Surrogate-model predictions

formula  system  functional  binding energy (positive if they attract) (Si_Ti(0) + H_i(+1) → Si_Ti–H_i(+1)) [eV]
tetragonal SrTiO3  H interstitial paired with a single Si atom replacing Ti at nearest-neighbour distance  surrogate HSE06  0.08